Surrogate-model predictions

estimated DFT-HSE06 gives Ti replacing Sn next to Zn replacing Sn (Ti(Sn)–Zn(Sn)) in rutile SnO2 a binding energy (positive if they attract) (between neutral defects) of 0.73 eV. estimated DFT-HSE06 gives a missing N atom next to a Cl interstitial (v(N)–Cl(i)) in h-BN in P63/mmc a binding energy (positive if they attract) (v_N(0) + Cl_i(-1) → v_N–Cl_i(-1)) of 2.88 eV. estimated DFT-HSE06 gives Lu replacing Hf next to a Mn interstitial (Lu(Hf)–Mn(i)) in polar orthorhombic HfO2 in Pca21 a binding energy (positive if they attract) (between neutral defects) of 3.47 eV. ML-estimated DFT-HSE06 gives Re replacing Be next to a F interstitial (Re(Be)–F(i)) in wurtzite BeO a binding energy (positive if they attract) (Re_Be(+2) + F_i(0) → Re_Be–F_i(+2)) of 2.35 eV. ML-estimated DFT-HSE06 gives Sc replacing Zn next to Si replacing Zn (Sc(Zn)–Si(Zn)) in wurtzite ZnO in P63mc a binding energy (positive if they attract) (Sc_Zn(+1) + Si_Zn(+2) → Sc_Zn–Si_Zn(+3)) of -0.92 eV. ML-predicted DFT-HSE06 gives Lu replacing Zn next to Sn replacing In (Lu(Zn)–Sn(In)) in InGaZnO4 in P2/m (an ordered alloy) a binding energy (positive if they attract) (Lu_Zn(+1) + Sn_In(+1) → Lu_Zn–Sn_In(+2)) of -0.26 eV. estimated DFT-HSE06 gives Be replacing C next to Ni replacing C (Be(C)–Ni(C)) in 4H-SiC a binding energy (positive if they attract) (Be_C(-2) + Ni_C(-1) → Be_C–Ni_C(-3)) of -0.32 eV. surrogate DFT-HSE06 gives B replacing Si next to Na replacing Si (B(Si)–Na(Si)) in low quartz (SiO2) a binding energy (positive if they attract) (Fermi level at mid-gap) of 0.15 eV. ML-predicted DFT-HSE06 gives Mo replacing W next to Si replacing W (Mo(W)–Si(W)) in tungstenite (WS2) in P63/mmc a binding energy (positive if they attract) (Fermi level at the conduction band's bottom) of -0.18 eV. surrogate DFT-HSE06 gives the complex formed by the Cr interstitial and Na at the Sc position in C-type scandia a binding energy (positive if they attract) (Na_Sc(-2) + Cr_i(+3) → Na_Sc–Cr_i(+1)) of 2.4 eV. ML-DFT-HSE06 gives La replacing Al next to Sn replacing Al (La(Al)–Sn(Al)) in sapphire (Al2O3) a binding energy (positive if they attract) (La_Al(0) + Sn_Al(-1) + e⁻ → La_Al–Sn_Al(-2)) of 0.39 eV. ML-predicted DFT-HSE06 gives Te on Cd's site next to interstitial F in zinc-blende CdTe in F-43m a binding energy (positive if they attract) (between neutral defects) of 0.16 eV. surrogate DFT-HSE06 predicts that substitutional Ag next to a Cl interstitial (Ag(Si)–Cl(i)) in diamond cubic Si in Fd-3m has a binding energy (positive if they attract) (Ag_Si(0) + Cl_i(+1) → Ag_Si–Cl_i(+1)) of 0.87 eV. estimated DFT-HSE06 gives substitutional Ag next to interstitial C (Ag(C)–C(i)) in diamond (C) a binding energy (positive if they attract) (Ag_C(-3) + C_i(0) → Ag_C–C_i(-3)) of 2.62 eV. ML-predicted DFT-HSE06 predicts that Nb replacing In next to Si replacing In (Nb(In)–Si(In)) in CuAu-I ordered InGaAs2 (an ordered alloy) has a binding energy (positive if they attract) (between neutral defects) of 0.02 eV. ML-estimated DFT-HSE06 gives O replacing N next to a Cl interstitial (O(N)–Cl(i)) in wurtzite GaN a binding energy (positive if they attract) (Fermi level at the valence band's top) of -0.39 eV. ML-DFT-HSE06 gives a missing N atom next to a Be interstitial (v(N)–Be(i)) in β-Si3N4 a binding energy (positive if they attract) (between neutral defects) of 3.47 eV. ML-estimated DFT-HSE06 gives Cl on S's site next to Ta on Zn's site in zinc-blende ZnS in F-43m a binding energy (positive if they attract) (between neutral defects) of 1.21 eV. surrogate DFT-HSE06 gives Mo replacing Sr next to Te replacing O (Mo(Sr)–Te(O)) in tetragonal SrTiO3 in I4/mcm a binding energy (positive if they attract) (Mo_Sr(+3) + Te_O(+2) → Mo_Sr–Te_O(+5)) of 0.35 eV. estimated DFT-HSE06 predicts that Mn replacing Si next to a Ni interstitial (Mn(Si)–Ni(i)) in Si2N2O in Cmc21 has a binding energy (positive if they attract) (Fermi level at mid-gap) of 1.16 eV. estimated DFT-HSE06 predicts that C replacing Ge next to W replacing Ge (C(Ge)–W(Ge)) in tetragonal GeO2 has a binding energy (positive if they attract) (C_Ge(0) + W_Ge(+1) → C_Ge–W_Ge(+1)) of 0.58 eV. estimated DFT-HSE06 predicts that interstitial Co next to interstitial N in wurtzite AlN in P63mc has a binding energy (positive if they attract) (Co_i(-1) + N_i(-1) → Co_i–N_i(-2)) of 2.29 eV. estimated DFT-HSE06 gives Nb replacing Mo next to W replacing Mo (Nb(Mo)–W(Mo)) in 2H-MoS2 a binding energy (positive if they attract) (Fermi level at the conduction band's bottom) of -0.13 eV. ML-predicted DFT-HSE06 predicts that a Co interstitial next to a Li interstitial (Co(i)–Li(i)) in zinc-blende GaAs in F-43m has a binding energy (positive if they attract) (between neutral defects) of -0.05 eV.